Estimated by a model fitted to DFT

1. baddeleyite-type HfO2, Co interstitial neighboring a H interstitial (Co_i–H_i): ML-HSE E_b (positive if bound) for Fermi energy at the conduction band edge 0.17 eV